Output of a DFT surrogate for real and hypothetical materials.

* KTaO3/Ca0.5Pb0.5Sn0.5Ti0.5O3 heterojunction, coherently strained to (001)-oriented KNbO3: an ML model of a dielectric-dependent hybrid + SOC (remark: this method failed a lab check) barrier height for holes going from KTaO3 to Ca0.5Pb0.5Sn0.5Ti0.5O3 -1.1 eV
* Sr0.5Pb0.5Zr0.5Sn0.5O3/KTaO3 heterojunction, coherently strained to (001)-oriented PbZr0.25Ge0.75O3: an ML model of a dielectric-dependent hybrid + SOC (remark: this method failed a lab check) barrier height for holes going from Sr0.5Pb0.5Zr0.5Sn0.5O3 to KTaO3 1.0 eV
* LaGaO3/PbSn0.5Ti0.5O3 on LaScO3(001): an ML model of a dielectric-dependent hybrid + SOC (remark: this method failed a lab check) barrier height for holes going from LaGaO3 to PbSn0.5Ti0.5O3 -0.8 eV
* PbTiO3/Sr0.5Pb0.5ZrO3 heterojunction, coherently strained to (001)-oriented GdScO3: an ML model of a dielectric-dependent hybrid + SOC (remark: this method failed a lab check) barrier height for holes going from PbTiO3 to Sr0.5Pb0.5ZrO3 0.1 eV
* CaSnO3/Sr0.5Ca0.5HfO3 on SrSnO3(001): an ML model of a dielectric-dependent hybrid + SOC (remark: this method failed a lab check) barrier height for holes going from CaSnO3 to Sr0.5Ca0.5HfO3 -0.2 eV
* β-(Al0.25Ga0.75)2O3/β-Al0.75In0.25GaO3 heterojunction, coherently strained to (010)-oriented β-Al1.25In0.25Ga0.5O3: an ML model of a dielectric-dependent hybrid + SOC (remark: this method failed a lab check) barrier height for holes going from β-Al0.5Ga1.5O3 to β-Al0.75In0.25GaO3 0.0 eV
* SrZrO3/NaTa0.5Sb0.5O3 heterojunction, coherently strained to (001)-oriented LaAl0.5Ga0.5O3: an ML model of a dielectric-dependent hybrid + SOC (remark: this method failed a lab check) barrier height for holes going from SrZrO3 to NaTa0.5Sb0.5O3 0.5 eV
* AgNbO3/LaInO3 on SrZr0.75Sn0.25O3(001): an ML model of a dielectric-dependent hybrid + SOC (remark: this method failed a lab check) barrier height for holes going from AgNbO3 to LaInO3 0.7 eV
* Ba0.5Sr0.5ZrO3/SrGeO3 on NdGaO3(001): an ML model of a dielectric-dependent hybrid + SOC (remark: this method failed a lab check) barrier height for holes going from Ba0.5Sr0.5ZrO3 to SrGeO3 -0.3 eV
* β-(Al0.75In0.25)2O3/β-(Al0.625Ga0.375)2O3 heterojunction, coherently strained to (−201)-oriented β-AlGaO3: an ML model of a dielectric-dependent hybrid + SOC (remark: this method failed a lab check) barrier height for holes going from β-Al1.5In0.5O3 to β-Al1.25Ga0.75O3 0.3 eV
* β-(Al0.75In0.25)2O3/β-Al1.25In0.25Ga0.5O3 heterojunction, coherently strained to (−201)-oriented β-Al0.5Ga1.5O3: an ML model of a dielectric-dependent hybrid + SOC (remark: this method failed a lab check) barrier height for holes going from β-Al1.5In0.5O3 to β-Al1.25In0.25Ga0.5O3 0.1 eV
* PbHf0.5Ge0.5O3/YScO3 on BiAl0.25Sc0.75O3(001): an ML model of a dielectric-dependent hybrid + SOC (remark: this method failed a lab check) barrier height for holes going from PbHf0.5Ge0.5O3 to YScO3 0.7 eV